{"compound": "manganese in molybdenum at 450 K", "method": "ML-r2SCAN", "free energy change per solute atom on segregation from the bulk to grain boundaries [eV]": -0.42}
{"compound": "germanium in copper at 550 K", "method": "ML-r2SCAN", "free energy change per solute atom on segregation from the bulk to grain boundaries [eV]": -0.39}
{"compound": "iridium in ruthenium at 700 K", "method": "ML-r2SCAN", "free energy change per solute atom on segregation from the bulk to grain boundaries [eV]": -0.16}
{"compound": "iron in copper at 400 K", "method": "ML-r2SCAN", "free energy change per solute atom on segregation from the bulk to grain boundaries [eV]": -0.16}
{"compound": "Tl-doped hcp-Co at 850 K", "method": "ML-r2SCAN", "free energy change per solute atom on segregation from the bulk to grain boundaries [eV]": -0.81}
{"compound": "gallium in silver at 900 K", "method": "ML-r2SCAN", "free energy change per solute atom on segregation from the bulk to grain boundaries [eV]": -0.20}
{"compound": "manganese in silver at 650 K", "method": "ML-r2SCAN", "free energy change per solute atom on segregation from the bulk to grain boundaries [eV]": -0.01}
{"compound": "iridium in nickel at 800 K", "method": "ML-r2SCAN", "free energy change per solute atom on segregation from the bulk to grain boundaries [eV]": -0.21}
{"compound": "sulfur in copper at 400 K", "method": "ML-r2SCAN", "free energy change per solute atom on segregation from the bulk to grain boundaries [eV]": -1.04}
{"compound": "sulfur in aluminum at 500 K", "method": "ML-r2SCAN", "free energy change per solute atom on segregation from the bulk to grain boundaries [eV]": -1.07}
{"compound": "strontium in platinum at 600 K", "method": "ML-r2SCAN", "free energy change per solute atom on segregation from the bulk to grain boundaries [eV]": -1.50}
{"compound": "Rh in Al at 750 K", "method": "ML-r2SCAN", "free energy change per solute atom on segregation from the bulk to grain boundaries [eV]": -0.51}
{"compound": "fluorine in rhodium at 600 K", "method": "ML-r2SCAN", "free energy change per solute atom on segregation from the bulk to grain boundaries [eV]": -1.39}
{"compound": "Ti in Ni at 850 K", "method": "ML-r2SCAN", "free energy change per solute atom on segregation from the bulk to grain boundaries [eV]": -0.38}
{"compound": "O in Co at 550 K", "method": "ML-r2SCAN", "free energy change per solute atom on segregation from the bulk to grain boundaries [eV]": -1.04}
{"compound": "manganese in copper at 800 K", "method": "ML-r2SCAN", "free energy change per solute atom on segregation from the bulk to grain boundaries [eV]": -0.23}
{"compound": "yttrium in palladium at 900 K", "method": "ML-r2SCAN", "free energy change per solute atom on segregation from the bulk to grain boundaries [eV]": -0.38}
{"compound": "oxygen in tantalum at 450 K", "method": "ML-r2SCAN", "free energy change per solute atom on segregation from the bulk to grain boundaries [eV]": -1.41}
{"compound": "barium in copper at 450 K", "method": "ML-r2SCAN", "free energy change per solute atom on segregation from the bulk to grain boundaries [eV]": -2.33}
{"compound": "palladium in titanium at 850 K", "method": "ML-r2SCAN", "free energy change per solute atom on segregation from the bulk to grain boundaries [eV]": -0.32}
{"compound": "F in Pt at 450 K", "method": "ML-r2SCAN", "free energy change per solute atom on segregation from the bulk to grain boundaries [eV]": -0.68}
{"compound": "S in Pd at 750 K", "method": "ML-r2SCAN", "free energy change per solute atom on segregation from the bulk to grain boundaries [eV]": -1.05}
{"compound": "Co in Ru at 600 K", "method": "ML-r2SCAN", "free energy change per solute atom on segregation from the bulk to grain boundaries [eV]": -0.33}
{"compound": "potassium in platinum at 500 K", "method": "ML-r2SCAN", "free energy change per solute atom on segregation from the bulk to grain boundaries [eV]": -1.33}
{"compound": "arsenic in copper at 900 K", "method": "ML-r2SCAN", "free energy change per solute atom on segregation from the bulk to grain boundaries [eV]": -0.58}
{"compound": "O in Al at 650 K", "method": "ML-r2SCAN", "free energy change per solute atom on segregation from the bulk to grain boundaries [eV]": -0.31}
{"compound": "mercury in gold at 400 K", "method": "ML-r2SCAN", "free energy change per solute atom on segregation from the bulk to grain boundaries [eV]": -0.28}
{"compound": "beryllium in copper at 750 K", "method": "ML-r2SCAN", "free energy change per solute atom on segregation from the bulk to grain boundaries [eV]": -0.40}
{"compound": "calcium in nickel at 500 K", "method": "ML-r2SCAN", "free energy change per solute atom on segregation from the bulk to grain boundaries [eV]": -1.63}
{"compound": "technetium in nickel at 550 K", "method": "ML-r2SCAN", "free energy change per solute atom on segregation from the bulk to grain boundaries [eV]": -0.22}
{"compound": "magnesium in molybdenum at 500 K", "method": "ML-r2SCAN", "free energy change per solute atom on segregation from the bulk to grain boundaries [eV]": -0.54}
{"compound": "nitrogen in tungsten at 650 K", "method": "ML-r2SCAN", "free energy change per solute atom on segregation from the bulk to grain boundaries [eV]": -2.83}